{"compound": "P6_3mc AlN(10-10)/Pbcn MgNb2O6(100)", "method": "ML-r2SCAN+rVV10", "remark": "this method failed a lab check", "work per unit area to separate the interface into two free surfaces [J m⁻²]": 2.1}
{"compound": "In5P3Te3", "space_group": "P63mc", "system": "at 300 K", "method": "ML-r2SCAN+rVV10", "isotopically pure lattice thermal conductivity [W m-1 K-1]": 5}
{"compound": "WSi2(110)/α-In2Se3 monolayer (tetrahedral In down) junction", "method": "ML-r2SCAN+rVV10 with HSE06 band edges", "remark": "this method failed a lab check", "n-type Schottky barrier [eV]": 0.2}
{"compound": "MoOS", "space_group": "P-3m1, no. 164", "system": "point defect O_S, at the defect's most favorable μ limit", "method": "ML-r2SCAN+rVV10 with HSE06 band edges", "remark": "further charges may be stable", "formation energy ΔEf with the Fermi level at the center of the bandgap [eV]": 0.5}
{"compound": "Ca2Cs3SbO6", "space_group": "C2/m, no. 12", "method": "ML-r²SCAN", "electron effective mass m* [m₀]": 0.5}
{"compound": "glassy Hf-Si-Zr-O (cation ratio Hf:Si:Zr = 61:23:16)", "method": "ML-r2SCAN+rVV10", "remark": "a learned potential made the glass", "Young modulus [GPa]": 124}
{"compound": "titanium azide trichloride (Ti(N3)Cl3)", "space_group": "P-1, no. 2", "method": "ML-r2SCAN+rVV10", "electron effective mass m* [m₀]": 12}
{"compound": "Li31MnO8SeCl15", "space_group": "P2", "method": "ML-r²SCAN", "effective mass of holes [m₀]": 27}
{"compound": "R-3m CsICl2(01-12) on Fd-3m C(110), fit 2", "method": "ML-r2SCAN+rVV10", "remark": "this method failed a lab check", "work per unit area to separate the interface into two free surfaces [J m⁻²]": 0.8}
{"compound": "(0 0 1) Ni2SmB2C surface", "space_group": "I4/mmm, no. 139", "method": "ML-RPBE", "RPBE ΔE_ads(*N) [eV]": -0.6}
{"compound": "Sc3CoC4 deposited on Ge(111)", "method": "ML-r2SCAN with HSE06 band edges", "remark": "this method failed a lab check", "n-type Schottky barrier [eV]": 0.5}
{"compound": "Si6B7P7H36", "space_group": "P2", "method": "ML-r²SCAN", "bulk modulus B [GPa]": 8}
{"compound": "GaInSe3", "space_group": "P3m1, no. 156", "method": "ML-r²SCAN", "ion-clamped dielectric constant (r²SCAN)": 7.7}
{"compound": "AgSrP", "space_group": "P6_3/mmc, no. 194", "method": "ML-r2SCAN and r2SCAN+rVV10", "high-frequency dielectric constant": 11}
{"compound": "Ni7Sc", "space_group": "Fm-3m", "system": "Sc and Ni on each other's sites, charge: 0", "method": "ML-r²SCAN", "energy cost of swapping two nearby atoms [eV]": 1.2}
{"compound": "amorphous Ga76N24 at 2.445 g/cm³", "method": "ML-r2SCAN+rVV10", "remark": "a learned potential made the glass", "formation energy per atom [eV/atom]": -0.1}